In place of calculations or measurements, all entries below give a machine-learned model's estimate of what the named method would yield. Some random noise has been added.

For reference, the estimated r2SCAN+rVV10 impurity-modified work of separation for the interface between Al(001) and polar orthorhombic hafnia-type ZrO2(100) containing S impurities at 7.8e14 cm⁻² (remark: this method failed a lab check: a work of adhesion's change between two substrates) is 1.0 J/m2.
Within the estimated r2SCAN approximation, the interfacial work of separation for rock salt-type HfC(110) covered first with B impurities at 8.8e14 cm⁻² and then with Al(001) (remark: not checked against measurements) takes the value about 1.5 J/m2.
Entry for the Ir(001)/ReO3(110) (rhenium trioxide structure) interface after the addition of 11.0 H atoms per square nanometre (remark: this method has passed no lab check, and failed one on pairs that react): estimated r2SCAN+rVV10 relaxed work of separation (impurity left on the energetically preferred surface) = about 0.25 J/m2.
Going by estimated r2SCAN+rVV10, the relaxed work of separation (cost per unit area of detaching the film, with the impurity on the more favourable face) for the interface between In(101) and Sr-ended cubic perovskite-type SrMoO3(001) containing O at 1.12 monolayer coverage (remark: this method has passed no lab check, and failed one on pairs that react) should be about 1.9 J/m².
The entry for a film of Ir(001) on ZrSiO4(100) (zircon structure) with S impurities at 5.1e14 cm⁻² at the interface (remark: not checked against measurements) records the estimated r2SCAN work of separation as 0.0 J/m².
